Compound & Method & Remark & Static relative permittivity ε$_r$ \\
\hline
a-Bi–P–Hf–Ti–O (10.1 at.% Bi, 9 at.% P, 7.4 at.% Hf, 7 at.% Ti and 66.5 at.% O) & ML-r2SCAN & a learned potential made the glass & 17.0 \\
amorphous Ga73La27 oxide & ML-r2SCAN & a learned potential made the glass & 14.9 \\